Estimated by a model fitted to DFT

{"formula": "film of TaN(10-10) (P-62m) on BaZnF4(110) (Cmc21)", "xc": "estimated r2SCAN+rVV10", "remark": "this method failed a lab check: work of separation", "interfacial work of separation [J/m^2]": 1.92}
{"formula": "film of SnWO4(010) (Pnna) on Ba2MgWO6(111) (Fm-3m)", "xc": "estimated r2SCAN+rVV10", "interfacial work of separation [J/m^2]": 1.14}
{"formula": "P42/nmc Zn3P2(001) on P4mm BaTiO3(100)", "xc": "estimated r2SCAN+rVV10", "interfacial work of separation [J/m^2]": 0.98}
{"formula": "film of CaWO4(001) (I41/a) on CaTiO3(010) (Pnma)", "xc": "estimated r2SCAN+rVV10", "interfacial work of separation [J/m^2]": 1.5}
{"formula": "film of Ge3N4(10-10) (P31c) on PbF2(110) (Fm-3m)", "xc": "estimated r2SCAN+rVV10", "interfacial work of separation [J/m^2]": 1.3}
{"formula": "film of Nd2O3(01-11) (P-3m1) on MgAl2C2(0001) (P-3m1)", "xc": "estimated r2SCAN+rVV10", "interfacial work of separation [J/m^2]": 1.14}
{"formula": "film of NbPd3(112) (I4/mmm) on CoSi2(111) (Fm-3m)", "xc": "estimated r2SCAN+rVV10", "interfacial work of separation [J/m^2]": 3.58}
{"formula": "film of CuSe2(010) (Pnnm) on SrO(100) (Fm-3m)", "xc": "estimated r2SCAN+rVV10", "remark": "this method failed a lab check: work of separation", "interfacial work of separation [J/m^2]": 0.46}
{"formula": "film of NiB(010) (Cmcm) on Co2B(101) (I4/mcm)", "xc": "estimated r2SCAN+rVV10", "interfacial work of separation [J/m^2]": 3.75}
{"formula": "R-3m YOF(0001) on Cmcm CaPtO3(010)", "xc": "estimated r2SCAN+rVV10", "interfacial work of separation [J/m^2]": 0.87}
{"formula": "film of ScS(100) (Fm-3m) on Si3Ge(110) (P-4m2) [diamond structure (100)]", "xc": "estimated r2SCAN+rVV10", "remark": "this method failed a lab check: work of separation", "interfacial work of separation [J/m^2]": 1.19}
{"formula": "film of CoSn2(101) (I4/mcm) on CsO(011) (Immm)", "xc": "estimated r2SCAN+rVV10", "remark": "this method failed a lab check: work of separation", "interfacial work of separation [J/m^2]": 0.37}
{"formula": "film of PdHg(101) (P4/mmm) on Hf3Si2(110) (P4/mbm)", "xc": "estimated r2SCAN+rVV10", "interfacial work of separation [J/m^2]": 3.54}
{"formula": "film of ErSb(100) (Fm-3m) on ZrS2(0001) (P-3m1)", "xc": "estimated r2SCAN+rVV10", "remark": "this method failed a lab check: work of separation", "interfacial work of separation [J/m^2]": 0.6}
{"formula": "Fm-3m Ir2P(111) on P41212 TeO2(110)", "xc": "estimated r2SCAN+rVV10", "remark": "this method failed a lab check: work of separation", "interfacial work of separation [J/m^2]": 1.51}
{"formula": "Fm-3m PtSn2(111) on I4/mmm Ca4As2O(101)", "xc": "estimated r2SCAN+rVV10", "remark": "this method failed a lab check: work of separation", "interfacial work of separation [J/m^2]": 1.14}
{"formula": "film of HfGe2(021) (Cmcm) on AlN(10-10) (P63mc)", "xc": "estimated r2SCAN+rVV10", "remark": "this method failed a lab check: work of separation", "interfacial work of separation [J/m^2]": 1.31}
{"formula": "film of LaB6(111) (Pm-3m) on 6H SiC(0001)B", "xc": "estimated r2SCAN+rVV10", "remark": "this method failed a lab check: work of separation", "interfacial work of separation [J/m^2]": 3.56}
{"formula": "film of Pt2B(0001) (P63/mmc) on BaMoO3(111) (Pm-3m)", "xc": "estimated r2SCAN+rVV10", "interfacial work of separation [J/m^2]": 3.35}
{"formula": "P42/nmc Nb4O5(100) on P-3m1 AgScSe2(0001)", "xc": "estimated r2SCAN+rVV10", "remark": "this method failed a lab check: work of separation", "interfacial work of separation [J/m^2]": 1.98}
{"formula": "film of VNi3(101) (I4/mmm) on NbSi2(10-11) (P6222)", "xc": "estimated r2SCAN+rVV10", "interfacial work of separation [J/m^2]": 5.05}
{"formula": "film of Cu2CdSiTe4(001) (I-42m) on Na2PtO2(001) (Immm)", "xc": "estimated r2SCAN+rVV10", "interfacial work of separation [J/m^2]": 0.47}
{"formula": "P-31m CdAs2O6(10-12) on P4/mmm K2PtCl4(001)", "xc": "estimated r2SCAN+rVV10", "interfacial work of separation [J/m^2]": 0.49}
{"formula": "Zr(0001) on a TiO2(101) (rutile type) substrate", "xc": "estimated r2SCAN+rVV10", "remark": "this method failed a lab check: a work of adhesion's change between two substrates", "interfacial work of separation [J/m^2]": 2.91}
{"formula": "film of ZrSe3(001) (P21/m) on Bi2Te3(0001) (R-3m)", "xc": "estimated r2SCAN+rVV10", "interfacial work of separation [J/m^2]": 0.28}
{"formula": "film of BaTe(100) (Fm-3m) on La2O2Se(0001) (P-3m1)", "xc": "estimated r2SCAN+rVV10", "interfacial work of separation [J/m^2]": 0.51}
{"formula": "film of LaH2(111) (Fm-3m) on YCu5(10-10) (P6/mmm)", "xc": "estimated r2SCAN+rVV10", "interfacial work of separation [J/m^2]": 1.71}
{"formula": "Cmcm YSi(111) on I4/mmm NbPd3(001)", "xc": "estimated r2SCAN+rVV10", "interfacial work of separation [J/m^2]": 3.32}
{"formula": "film of IrGe(001) (Pnma) on Li3As(10-11) (P63/mmc)", "xc": "estimated r2SCAN+rVV10", "remark": "this method failed a lab check: work of separation", "interfacial work of separation [J/m^2]": 1.51}
{"formula": "R-3m PtCoO2(0001) on F-43m GaAs(110)", "xc": "estimated r2SCAN+rVV10", "remark": "this method failed a lab check: work of separation", "interfacial work of separation [J/m^2]": 3.56}
{"formula": "film of TiNiSn(110) (F-43m) on LiF(100) (Fm-3m)", "xc": "estimated r2SCAN+rVV10", "interfacial work of separation [J/m^2]": 0.52}
{"formula": "I4/mcm V5Si3(100) on I4/mmm In(110)", "xc": "estimated r2SCAN+rVV10", "interfacial work of separation [J/m^2]": 2.91}